ML-r2SCAN+U predicts that HgCoF₃ (P-1, no. 2) has a hole mass of 1.47 m_e.
ML-r2SCAN meta-GGA predicts that C₁₄H₁₆O₂ (P2₁, no. 4) has an electronic permittivity by r2SCAN of 2.77.
ML-r2SCAN+rVV10 gives two-layer PtTeS (remark: this method failed a lab check) a work of separation of 0.359 J/m².
ML-HSE06 hybrid DFT predicts that a Mo(In) center in AlIn₃P₄ (P-43m, no. 215) (remark: further charges may be stable) has a transition level above valence band (0/-1) of 1.71 eV.